Machine-learning estimates, not calculations

compound & symmetry & system & functional & remark & result \\
\hline
β-Ga$_2$O$_3$ & - & interstitial Zn ($\mathrm{Zn_{i}}$) diffusion, q = 0 & estimated r2SCAN meta-GGA & - & migration barrier 0.42 eV \\
m-HfO$_2$ & - & Si on the O site paired with F at an interstitial site & ML-HSE06 hybrid DFT & - & binding energy E$_b$ (positive means attraction) for ($\mathrm{Si_{O}}$–$\mathrm{F_{i}}$)$^{+3}$ from $\mathrm{Si_{O}}^{+4}$ + $\mathrm{F_{i}}^{-1}$ 2.54 eV \\
4H-CSi & - & Ga on the C site paired with N at an interstitial site & ML-predicted HSE06 hybrid DFT & shallow levels aren't counted & transition level ε(-1/-2) measured from the VBM 2.63 eV \\
rutile TiO2 & P42/mnm & Cu on Ti's site next to F on O's site & ML-estimated HSE06 hybrid DFT & shallow levels aren't counted & transition level ε(+2/+1) measured from the VBM 0.2 eV \\